Estimates for ideal, clean interfaces

Ga(010) on Nb-ended Nb2AlC(0001) (211 MAX structure)
functional: ML-r2SCAN+rVV10
remark: this method has passed no lab check, and failed one on pairs that react
W_sep: 3.92 J m⁻²

La(001)/TaSi2(10−11) interface
functional: ML-r2SCAN+rVV10
remark: this method has passed no lab check, and failed one on pairs that react
W_sep: 2.65 J m⁻²

rhombohedral MgPSe3(0001)/trigonal SnSe2(0001) interface
functional: ML-r2SCAN+rVV10
W_sep: 0.24 J m⁻²

Pm-3m TmIn3(110) on I4/mmm In(110)
functional: ML-r2SCAN+rVV10
W_sep: 1.43 J m⁻²

Ni(111)/KBr(001) interface
functional: ML-r2SCAN+rVV10
remark: this method failed a lab check: a work of adhesion's change between two substrates
W_sep: 0.47 J m⁻²

hexagonal TaB2(10-11)/MoSi2-type TaNi2(110) interface
functional: ML-r2SCAN+rVV10
W_sep: 4.36 J m⁻²

Fd-3m LaRh2(100) on F-43m BeSe(100)
functional: ML-r2SCAN+rVV10
remark: this method failed a lab check: work of separation
W_sep: 2.29 J m⁻²

cubic InP(110)/tetragonal AlInAs2(112) [zincblende (110)] interface
functional: ML-r2SCAN+rVV10
W_sep: 1.68 J m⁻²